Surrogate-model predictions for possibly hypothetical materials (not first-principles results).

| Formula | Space group | Case | Theory | Remark | Result |
|---|---|---|---|---|---|
| tetragonal V3GaC | I4/mmm | - | ML-r2SCAN meta-GGA | - | room-temperature resistivity 77 μΩ cm |
| RaLi2SnS4 | I222 | - | ML-r2SCAN meta-GGA | - | r2SCAN-calculated ε_inf 4.4 |
| tetragonal ordered Zn0.8Mg0.2Pd | P4/mmm | - | ML-r2SCAN meta-GGA | - | shear modulus μ 51 GPa |
| hexagonal Y2O2S | P6_3/mmc | - | ML-HSE06 hybrid DFT | - | predicted E_gap 3.9 eV |
| non-crystalline HfO2-ZrO2-SnO2 (molar ratio 57:32:11) | - | - | ML-r2SCAN+rVV10 | a learned potential made the glass | density 7.9 g/cm3 |
| tetragonal SrSn12 | I4/mmm | - | ML-r2SCAN meta-GGA | - | room-temperature resistivity 47 μΩ cm |
| amorphous Ge31Sb11Te44Se14 | - | - | ML-r2SCAN+rVV10 | a learned potential made the glass | ΔE_form 0.0 eV atom⁻¹ |
| P21/m ZrTe3(001) on I4/mmm Ba4As2O(001) | - | - | ML-r2SCAN+rVV10 | this method failed a lab check | work of separation per unit area 0.6 J m⁻² |
| Yb3IrC4 | C2/m | - | ML-r2SCAN+rVV10 | - | shear modulus μ 47 GPa |
| monolayer HfS2 on Rh(110) | - | - | ML-r2SCAN+rVV10 | - | W_ad (unrelaxed) 2.1 J m⁻² |
| LuHO | F-43m | - | ML-r2SCAN meta-GGA | - | high-frequency dielectric constant 4.5 |
| CuAu(101) on YAlO3(001) | - | - | ML-r2SCAN+rVV10 with HSE06 band edges | - | n-SBH 3.8 eV |
| triclinic La7MnTa8O8N16(110) slab | P1 | - | ML-r2SCAN meta-GGA | - | surface energy γ 1.5 J m⁻² |
| non-crystalline GeO2–ZrO2–ZnO–Bi2O3 (63.9 mol% GeO2, 16.5 mol% ZrO2, 16.5 mol% ZnO, 3.1 mol% Bi2O3) | - | - | ML-r2SCAN meta-GGA | a learned potential made the glass | zero-frequency dielectric constant 11 |
| monoclinic Ti2Si2GeRu | C2/c | - | ML-r2SCAN meta-GGA | - | α_V/3 at room temperature 9 10⁻⁶/K |
| non-crystalline Ta2O5–SiO2–TiO2–SrO (30.7 mol% Ta2O5, 35.3 mol% SiO2, 30.1 mol% TiO2, 3.9 mol% SrO) | - | - | ML-r2SCAN meta-GGA | a learned potential made the glass | zero-frequency dielectric constant 14 |
| cubic Zr4Mn3Cr3Rh3 | Pm-3m | - | ML-r2SCAN meta-GGA | - | formation enthalpy -0.3 eV atom⁻¹ |
| MnVO4·H2O | C2/c | (001) surface, from the bulk band edges | ML-r2SCAN+U | - | IP 7.1 eV |
| crystalline Ru3Ta gate electrode on ZrO2, interfacial oxygen 7 nm⁻² | - | - | ML-r2SCAN meta-GGA | a learned potential made the glass | W_sep (unrelaxed) 2.7 J m⁻² |
| β-Al0.75Ga1.25O3/β-AlGaO3 interface, (010) orientation, at the in-plane lattice constant of β-Ga2O3 | - | - | an ML model of a dielectric-dependent hybrid with spin–orbit coupling | this method failed a lab check | barrier height for holes going from the first layer to the second layer 0.0 eV |
| triclinic Ca9Cd6Os5O25 | P1 | - | ML-HSE06 hybrid DFT | - | high-frequency dielectric constant 5.1 |
| hexagonal CaMnGe3 | P6_3/mmc | - | ML-r2SCAN meta-GGA | - | plasma frequency 2.8 eV |
| β-Al0.75In0.5Ga0.75O3/β-Al1.25In0.25Ga0.5O3 interface, (010) orientation, at the in-plane lattice constant of β-Ga2O3 | - | - | an ML model of a dielectric-dependent hybrid with spin–orbit coupling | this method failed a lab check | barrier height for holes going from the first layer to the second layer 0.2 eV |
| trigonal SrAl4SnSi4O16 | P-3 | - | ML-r2SCAN+rVV10 | - | predicted E_gap 4.4 eV |